ML-r2SCAN+rVV10 with HSE06 band edges predicts that Ag vacancy in Ag2Al2Te3S (C2) (remark: further charges may be stable) has a transition level above valence band (0/-1) of 0.1 eV.
ML-r2SCAN+rVV10 with HSE06 band edges gives aluminum on the zirconium site (Al_Zr) in ZrS₂ (R-3m) (remark: further charges may be stable) a transition level above valence band (0/-1) of 0.2 eV.
ML-r2SCAN with HSE06 band edges gives Ba on Al's site in BaAl2Ge3O10 (P21/m) (remark: further charges may be stable) a transition level above valence band (0/-1) of 1.9 eV.
ML-HSE06 hybrid DFT gives praseodymium on the iron site (Pr_Fe) in Ac₂FeN₃ (Immm) (remark: further charges may be stable; 4f levels left out) a transition level above valence band (0/-1) of 0.9 eV.
ML-HSE06 hybrid DFT gives a native iodine interstitial (Iᵢ) in Ge(IO₃)₄ (P-1) (remark: further charges may be stable) a transition level above valence band (0/-1) of 2.9 eV.
ML-DD-RSH-CAM gives potassium on the barium site (K_Ba) in BaMg₂Sb₂ (P-3m1) (remark: further charges may be stable) a transition level above valence band (0/-1) of 0.0 eV.
ML-DD-RSH-CAM gives N on H's site in C9H20N4 (Cmc21) (remark: further charges may be stable) a transition level above valence band (0/-1) of 6.3 eV.
ML-HSE06 hybrid DFT gives a vacant yttrium site (Va_Y) in SnY₄Se₇ (P-3m1) (remark: further charges may be stable) a transition level above valence band (0/-1) of 0.1 eV.